Surrogate-model predictions

Task: estimate the ML-r²SCAN result for tetragonal intermetallic Mg2ZrAl9 [#123].
Answer: formation energy E_f calculated with spin–orbit coupling (SOC) -0.1 eV atom⁻¹

Q: What does ML-r²SCAN give for hexagonal Sc2H3P3O9 [#176] (at 300 K)?
A: The 100 × τ_4ph⁻¹/τ_total⁻¹ for heat-carrying modes is 44.